Machine-learning estimates, not calculations

Calculations on cubic gallium phosphide (110) on perovskite calcium stannate (001) with estimated r²SCAN+rVV10 yield a work per unit area to separate the interface into two free surfaces of 1.4 J/m².
With estimated r²SCAN+rVV10, we obtain for Im-3m Nb(111) on P63/mmc Zr3Al3C5(0001) a work per unit area to separate the interface into two free surfaces of 3 J/m².
Calculations on P4/mmm CoPt(100) on Fm-3m TiN(100) with estimated r²SCAN+rVV10 yield a work per unit area to separate the interface into two free surfaces of 2.86 J/m².
With estimated r²SCAN+rVV10, we obtain for tetragonal yttrium disilicide (001) on rhombohedral PdCoO2 (01-15) a work per unit area to separate the interface into two free surfaces of 3.45 J/m².
With estimated r²SCAN+rVV10, we obtain for D0a TaNi3 (010) on NaTl-type LiGa (110) a work per unit area to separate the interface into two free surfaces of 3.25 J/m².
Calculations on fcc actinium (110) on silica (100) [P4_12_12] with estimated r²SCAN+rVV10 (remark: this method failed a lab check: work of separation) yield a work per unit area to separate the interface into two free surfaces of 2.92 J/m².
With estimated r²SCAN+rVV10, we obtain for L12 HfIr3 (111) on rock-salt potassium hydride (100) (remark: this method failed a lab check: work of separation) a work per unit area to separate the interface into two free surfaces of 1.18 J/m².
With estimated r²SCAN+rVV10, we obtain for I4/mcm CoSn2(100) on P2/c MgWO4(010) (remark: this method failed a lab check: work of separation) a work per unit area to separate the interface into two free surfaces of 0.34 J/m².
With estimated r²SCAN+rVV10, we obtain for cubic scandium trialuminide (110) on orthorhombic scandium aluminate (001) (remark: this method failed a lab check: work of separation) a work per unit area to separate the interface into two free surfaces of 1.83 J/m².
Calculations on Fm-3m Pb(111) on Pnma TcP3(100) with estimated r²SCAN+rVV10 (remark: this method failed a lab check: work of separation) yield a work per unit area to separate the interface into two free surfaces of 1.25 J/m².
Calculations on Fd-3m ZnAl2O4(110) on Pna21 ZnGeN2(010) with estimated r²SCAN+rVV10 yield a work per unit area to separate the interface into two free surfaces of 1.99 J/m².
Calculations on trigonal tantalum hemicarbide (10-10) on rutile ruthenium dioxide (110) with estimated r²SCAN+rVV10 yield a work per unit area to separate the interface into two free surfaces of 5.9 J/m².